Approximate values from a learned model for real and hypothetical materials (not calculations).

[ML-r²SCAN] RhIr2CrLa2 (R-3m): bare plasma frequency ω_pl = 2.5 eV